Values estimated by a neural network (not first-principles results):

With ML-DFT-r2SCAN, we obtain for Ca14Y2Zn24Ag7Ir (space group Cmmm) a reflectance (633 nm) of 68.4 %.

With ML-r2SCAN and HSE06, we obtain for AlFeLa3Te7 (space group P6_3) a largest clamped film e31f of 1.09 C/m².